K₂NaMg₃Be₆Hg₃Sb₉ (Pmm2); ML-r2SCAN+rVV10 shifted to the HSE06 gap; threshold energy for direct absorption of 10 per micrometer: 2.1 eV
CaCuGe₄O₁₀ (P4/ncc); ML-r2SCAN meta-GGA; energy separation to the next valence band of the same spin: 0.00 eV